Crystal  Space group  Theory  Electronic contribution to the polarizability [Å³ per formula unit]
HfCS4O16  Cm, monoclinic  ML-HSE06  23.0
Sr-Ti-Ag compound SrTi4Ag8  P-1, triclinic  ML-r2SCAN+U and HSE06  34.7
rubidium selenide (Rb2Se3)  Cmc2_1, orthorhombic  ML-HSE06  22.2
yttrium manganese indium telluride (YMnInTe3)  P3_221, trigonal  ML-r2SCAN and r2SCAN+rVV10  34.5
lanthanum magnesium oxide (La2Mg36O39)  P-4m2, tetragonal  ML-r²SCAN  67.0
Hf3GeS8O32  Cmc2_1, orthorhombic  ML-r2SCAN and r2SCAN+rVV10  42.1
Al5As3S3  Pmm2, orthorhombic  ML-r²SCAN  37.9
scandium tin sulfide (Sc2SnS4)  Pnma, orthorhombic  ML-r2SCAN and r2SCAN+rVV10  26.6
NaVReO3F7  Cmmm, orthorhombic  ML-r²SCAN  13.8
Ho4O4(RuO4)Cl  Pmn2_1, orthorhombic  ML-HSE06  24.8
Zn2Ga2Co2GeS9  P-1, triclinic  ML-r2SCAN and r2SCAN+rVV10  48.1
RbC2AsH6Se2  C2/c  ML-r²SCAN  21.5
zinc cobalt fluoride (ZnCoF4)  C2/c, monoclinic  ML-HSE06  5.01
francium manganese oxide (FrMnO4)  Pnma, orthorhombic  ML-r²SCAN  11.0
strontium thallium oxide (SrTl2O4)  Fd-3m, cubic  ML-r²SCAN  15.0
BaGe2PN5  P2_12_12_1, orthorhombic  ML-HSE06  15.7